All results below come from a machine-learned surrogate that estimates what the named method would give; none is a calculation or measurement. Some random noise has been added.

For the C_i defect sitting between the IrGa film and the Si(111) surface (remark: an idealized interface), we find the ML-predicted r2SCAN best-site segregation energy (interface minus semiconductor interior) to be -1.2 eV.
Estimated segregation energy (energy change on moving the dopant from inside the semiconductor to its most stable interface site) for the Pt/Si(111) heterointerface hosting the Cr interstitial (remark: an idealized interface) (ML-predicted r2SCAN): -2.18 eV.
We report the ML-predicted r2SCAN dopant segregation energy (best interface site relative to the semiconductor interior, negative if the interface is preferred) for the Sn-on-Ge substitution at the plane of contact between FeGe and Ge(001) (remark: an idealized interface) as -0.4 eV.
Modelling P substituting for Ge at the boundary between Ge(001) and a film of amorphous Zr0.8Sc0.2O1.9 (remark: an idealized interface; a learned potential made the glass) with ML-predicted r2SCAN, one finds that the segregation energy (final minus initial energy as the dopant leaves the semiconductor interior for the best interface site) is -1.1 eV.
